Within ML-HSE06 hybrid DFT, orthorhombic Cd3BeTe4 (Pmn21) is found to have a ΔEf of -0.5 eV/atom.
Within ML-r2SCAN meta-GGA, orthorhombic HfNbMo2C4 (Pmmn) is found to have a ΔEf of -0.5 eV/atom.